Compound  Space group  System  Method  Remark  Result
Pd8Ti(110) slab  I4/mmm, no. 139  -  ML-DFT (r2SCAN)  -  vacuum work function 4.88 eV
amorphous SiO2/HfO2 gate stack with 50% Po–50% Lu oxide dipole layer  -  -  ML-DFT (r2SCAN)  a learned potential made the glass; this method failed a lab check; the HfO2 is largely crystalline  Vth change -0.707 V
C34H28N6O2  P-1, no. 2  O vacancy (V(O))  ML-hybrid DFT (HSE06)  further charges may be stable  (+1/0) defect level above the top of the valence band 0.88 eV
AmSI  R-3m, no. 166  -  ML-r2SCAN+rVV10  -  estimated bandgap 0.00 eV